Estimated by a model fitted to DFT

formula & space group & system & functional & result \\
\hline
4H-SiC & - & Sc-Cl pair (ScSi–ClC) & ML-HSE06 hybrid DFT & binding energy (positive if they attract) (Cl_C(+2) + Sc_Si(-1) → Cl_C–Sc_Si(+1)) 1.81 eV \\
Si2N2O & #36 & Co-Cd pair (Co_i–Cd_Si) & surrogate HSE06 hybrid DFT & binding energy (positive if they attract) (Cd_Si(-2) + Co_i(+1) → Cd_Si–Co_i(-1)) 2.19 eV \\
zinc-blende ZnS & #216 & Cl-C pair (ClS–CS) & ML-estimated HSE06 hybrid DFT & binding energy (positive if they attract) (Fermi level at the conduction band's bottom) 1.01 eV \\
anatase (TiO2) & - & Si-Nb pair (SiTi–NbTi) & estimated HSE06 hybrid DFT & binding energy (positive if they attract) (Nb_Ti(+1) + Si_Ti(0) → Nb_Ti–Si_Ti(+1)) 0.06 eV \\
monoclinic ZrO2 & #14 & C-Sc pair (C_i–Sc_Zr) & surrogate HSE06 hybrid DFT & binding energy (positive if they attract) (Sc_Zr(-1) + C_i(-2) → Sc_Zr–C_i(-3)) -0.24 eV \\
α-quartz SiO2 & #154 & N-Ca pair (N_i–Ca_Si) & ML-estimated HSE06 hybrid DFT & binding energy (positive if they attract) (Ca_Si(-1) + N_i(0) → Ca_Si–N_i(-1)) 3.08 eV \\
rhombohedral LaAlO3 & #167 & H-Re pair (H_i–Re_La) & ML-predicted HSE06 hybrid DFT & binding energy (positive if they attract) (Fermi level at the valence band's top) 0.12 eV \\
α-GaN & - & Zn-Hf pair (ZnGa–HfGa) & ML-estimated HSE06 hybrid DFT & binding energy (positive if they attract) (between neutral defects) 3.43 eV \\
beta-Si3N4 & #176 & C-C pair (CSi–CN) & ML-estimated HSE06 hybrid DFT & binding energy (positive if they attract) (Fermi level at the conduction band's bottom) -0.73 eV \\
bixbyite In2O3 & Ia-3 & Ge on In's site next to Na on In's site & estimated HSE06 hybrid DFT & binding energy (positive if they attract) (Ge_In(+1) + Na_In(-1) → Ge_In–Na_In(0)) 0.81 eV \\
zinc-blende Si0.5Ge0.5 & #216 & C-Sn pair (C_i–Sn_Ge), long-range-ordered alloy & ML-estimated HSE06 hybrid DFT & binding energy (positive if they attract) (Fermi level at the valence band's top) 0.28 eV \\
C & #227 & Cr-vacancy pair (Cr_i–V_C) & surrogate HSE06 hybrid DFT & binding energy (positive if they attract) (v_C(-1) + Cr_i(0) → v_C–Cr_i(-1)) 8.33 eV \\